Approximate values: calculated results with some random noise added.

With the approximate HSE06+SOC functional, the conduction band offset Ec(InP) − Ec(InAs0.875P0.125) for the interface of InP0.125As0.875 with InP (substrate: AlAs0.4375Sb0.5625(001)) works out to 0.46 eV.
For P21 HfZrO4(001) [ferroelectric hafnia (100)] on P42/nmc ZrO2(001), the approximate r2SCAN+rVV10 with HSE06 band edges valence band offset Ev(HfZrO4) − Ev(ZrO2) is 0.1 eV.
The work of separation for LuMg(111) on top of NbIr3(111), according to approximate r2SCAN+rVV10, is about 4.45 J/m2.
The conduction band offset Ec(Cs2PbCl6) − Ec(SrMg2As2) obtained with approximate r2SCAN+rVV10 with HSE06 band edges for SrMg2As2(0001) covered by Cs2PbCl6(111) is about -0.27 eV.
With the approximate r2SCAN+rVV10 with HSE06 band edges functional, the valence band offset Ev(GaS) − Ev(PtTeSe) for a bilayer with PtTeSe on top of GaS (remark: this method failed a lab check: barrier for holes) works out to about -1.19 eV.
Result for oxygen diffusing interstitially in WSe2 (#194, bulk 2H, charge state 0), approximate HSE06 level, ΔEm for migration in the (0 0 1) plane: 1.52 eV.
The table lists the approximate r2SCAN ΔEm for migration in the (1 0 -1) plane for Al migration by the vacancy mechanism in TiO2 (I41/amd, anatase, on Ti's site, paired with a vacancy of Ti, charge -5) (remark: The guest and the vacancy have formal charges of one sign, so they may repel, and be kept together only by the definition) as 2.4 eV.
The table lists the approximate HSE06 migration barrier height along [0 0 1] for hydrogen diffusing interstitially in HfSiO4 (#141, zircon-type, charge state +1) as 0.5 eV.
In this work, the valence band offset Ev(β-Al0.75Ga1.25O3) − Ev(β-Al0.25Ga1.75O3) for the interface of β-Ga1.25Al0.75O3 with β-Ga1.75Al0.25O3 (substrate: β-Al0.75Ga1.25O3(010)) (remark: this method failed a lab check: barrier for holes) at the approximate dielectric-dependent hybrid+SOC level is 0.11 eV.
We report the approximate r2SCAN vacancy formation energy (VFE) for Cu migration by the vacancy mechanism in Ti (P63/mmc, hcp, on Ti's site, paired with a vacancy of Ti) as about 2.40 eV.
Based on approximate r2SCAN, the E_seg (relative to bulk In0.5Ga0.5P) for the O-on-As or O-on-P substitutional defect at the interface of In0.5Ga0.5P on (001) GaAs (incorporated dose: 0.78x10^14 at/cm2) is estimated at -0.1 eV.
The approximate HSE06 number for the band offset shift (InAs − GaSb) of Al incorporated on the Ga sublattice at the InAs-on-GaSb(001) interface (incorporated dose: 1.33x10^14 at/cm2) is about 0.01 eV.
The approximate r2SCAN with HSE06 band edges prediction for the hole Schottky barrier of the crystalline Mo3AlN4/amorphous ZrO2 interface, with 7 interfacial O atoms per nm² (remark: a learned potential made the glass; doubtful) is about 2.55 eV.
Using approximate HSE06, we find that the binding energy for neutral defects (positive means attraction) for a fluorine–carbon defect pair (FO–CO) in α-Al2O3 (#167) is about 5.03 eV.
When Bi2O2Se(112) covered by ZnF2(101) is treated with approximate r2SCAN+rVV10 with HSE06 band edges, the conduction band offset Ec(ZnF2) − Ec(Bi2O2Se) is about 1.48 eV.
Approximate HSE06+SOC | substitutional Sn on Si site 2 (1 Ti, 2 Ge and 2 Si neighbors) in plane 1 of the amorphous Ti0.33(Si,Ge)0.67/Si0.5Ge0.5 interface (sample 2) | ΔSBH for electrons | about -0.08 eV
With exchange and correlation described by approximate HSE06, the energy barrier for three-dimensional migration for Zn migration by the interstitial mechanism in MgO (Fm-3m, rock-salt, charge +2) is 0.59 eV.
For the Hf2Si/Si(111) contact, with interfacial Sr (remark: this method failed its lab check), approximate r2SCAN with HSE06 band edges gives the electron Schottky barrier as about 0.6 eV.
